Estimates from a network trained on simulations for known or invented materials (not first-principles results):

Compound; Space group; Method; Remark; Result
Ba8Gd3ScS4O24; P63/mcm; ML-r2SCAN+U; -; hole effective mass 3.4 m_0
β-Al0.25In0.5Ga1.25O3/β-AlGaO3 on β-Al1.25Ga0.75O3(−201); -; an ML model of a dielectric-dependent hybrid + SOC; this method failed a lab check; ΔE_c (β-AlGaO3 relative to β-Al0.25In0.5Ga1.25O3) 1.11 eV